crystalline HfYN2/a-SiO2 by ML-r2SCAN meta-GGA (remark: a learned potential made the glass) → unrelaxed work of separation 1.53 J/m²
crystalline Hf3IrN4/a-SiO2 by ML-r2SCAN meta-GGA (remark: a learned potential made the glass) → unrelaxed work of separation 0.68 J/m²
ScTc/a-Al2O3 by ML-r2SCAN meta-GGA (remark: a learned potential made the glass) → unrelaxed work of separation 3.56 J/m²
crystalline BeWC2/a-HfO2, with 2 interfacial O atoms per nm² by ML-r2SCAN meta-GGA (remark: a learned potential made the glass) → unrelaxed work of separation 3.28 J/m²
crystalline Cd3Al/a-HfO2 by ML-r2SCAN meta-GGA (remark: a learned potential made the glass) → unrelaxed work of separation 1.12 J/m²
crystalline MoSc/a-Al2O3 by ML-r2SCAN meta-GGA (remark: a learned potential made the glass) → unrelaxed work of separation 4.20 J/m²
PdTi/a-HfSiO4 by ML-r2SCAN meta-GGA (remark: a learned potential made the glass) → unrelaxed work of separation 1.97 J/m²
crystalline Ba3ZrN4/a-HfO2, with 2 interfacial O atoms per nm² by ML-r2SCAN meta-GGA (remark: a learned potential made the glass) → unrelaxed work of separation 2.94 J/m²